Estimated by a model fitted to DFT

compound  theory  remark  work of separation [J/m²]
P3221 SiO2(10-10) on F-43m AlSb(110)  surrogate r²SCAN+rVV10  -  1.8
Fm-3m Ir(111) on F-43m InP(111)A  surrogate r²SCAN+rVV10  this method failed a lab check: work of separation  3.4
Hf5Ge3(10-11) (P63/mcm)/Pd2Si(10-10) (P-62m)  surrogate r²SCAN+rVV10  -  3.6
La2O3(01-11) (P-3m1)/Ca2Ge(001) (Pnma)  surrogate r²SCAN+rVV10  -  0.9
Ta(110) (Im-3m)/Sb2Te(0001) (P-3m1)  surrogate r²SCAN+rVV10  -  2.6
LiZn(100) (Fd-3m)/TiAlN2(001) (P4/mmm) [rock salt (100)]  surrogate r²SCAN+rVV10  -  2.3
Cmc21 Bi2GeO5(110) on I4/mcm TlInSe2(110)  surrogate r²SCAN+rVV10  -  0.7
Pnma GdGaO3(100) on Cmc21 Si2N2O(110)  surrogate r²SCAN+rVV10  -  2.1
Fm-3m HoTe(100) on Pnma PtSi(100)  surrogate r²SCAN+rVV10  -  1.8
BaAg5(11-21) (P6/mmm)/BaSe3(001) (P-421m)  surrogate r²SCAN+rVV10  this method failed a lab check: work of separation  1.6
Fd-3m NdPt2(100) on Fm-3m PbSe(100)  surrogate r²SCAN+rVV10  this method failed a lab check: work of separation  1.5
CoPt(101) (P4/mmm)/Na3OCl(100) (Pm-3m)  surrogate r²SCAN+rVV10  this method failed a lab check: work of separation  1
Sr2TiO4(001) with a Ni(111) overlayer  surrogate r²SCAN+rVV10  this method failed a lab check: a work of adhesion's change between two substrates  1.2
Pbam Y4C5(010) on Pm-3m VIr3(100)  surrogate r²SCAN+rVV10  -  4.3
BaTiO3(110) (P4mm)/BeO(10-10) (P63mc)  surrogate r²SCAN+rVV10  -  1.4
I4/mcm W2B(001) on Fm-3m YN(100)  surrogate r²SCAN+rVV10  this method failed a lab check: work of separation  2.7
P63/mmc Lu(10-11) on P-31m Ta2N(10-10)  surrogate r²SCAN+rVV10  -  3.9
I41md NbP(001) on Fm-3m YH2(111)  surrogate r²SCAN+rVV10  -  2.9
ZrGe2(010) (Cmcm)/AuZn(110) (Pm-3m)  surrogate r²SCAN+rVV10  -  2.2
Mo3Al2C(100) (P4132)/TiC(100) (Fm-3m)  surrogate r²SCAN+rVV10  -  3.8
Rh2P(100) (Fm-3m)/Gd3BiO3(100) (C2/m)  surrogate r²SCAN+rVV10  this method failed a lab check: work of separation  2.9
PtGe2(101) (Pnnm)/CaSe(100) (Fm-3m)  surrogate r²SCAN+rVV10  this method failed a lab check: work of separation  0.7
IrP3(100) (Im-3)/NdN(100) (Fm-3m)  surrogate r²SCAN+rVV10  -  1.7
Pd(100) (Fm-3m)/SrS2(100) (I4/mcm)  surrogate r²SCAN+rVV10  this method failed a lab check: work of separation  2.1
ZnS(0001)B (P63mc)/NaLuS2(0001) (R-3m)  surrogate r²SCAN+rVV10  -  0.4
Pt2Si(100) (I4/mmm)/MgSe(100) (Fm-3m)  surrogate r²SCAN+rVV10  this method failed a lab check: work of separation  0.9
YNi2(110) (Fd-3m)/BaSnF6(01-12) (R-3)  surrogate r²SCAN+rVV10  this method failed a lab check: work of separation  3.1
P6/mmm NbAu2(10-10) on Pa-3 PdSb2(110)  surrogate r²SCAN+rVV10  -  3.2
Sc2Si2O7(110) with a Ce(111) overlayer  surrogate r²SCAN+rVV10  this method failed a lab check: a work of adhesion's change between two substrates  1.3
YB-terminated YB2(11−21) with a NiAl(110) overlayer  surrogate r²SCAN+rVV10  this method has passed no lab check, and failed one on pairs that react  2.8
Fm-3m TaN(100) on Pm-3m Ca3PN(100)  surrogate r²SCAN+rVV10  this method failed a lab check: work of separation  1.6
Zr3Te(110) (I-4)/NaHoS2(10-14) (R-3m)  surrogate r²SCAN+rVV10  this method failed a lab check: work of separation  1.7